Estimates, from a fitted model

compound | ML-estimated elastic constant c12 [GPa]
Co$_{0.25}$Cu$_{0.75}$Re$_{2}$O$_{8}$: 28
CuIF: 26
Ti$_{0.69}$Fe$_{2.31}$: 120
FePd8: 150
Ta$_{0.85}$Sn$_{0.15}$: 150
YCo$_{2}$B$_{2}$N: 140
FeAlNi$_{2}$: 150
cobaltic chloride: 12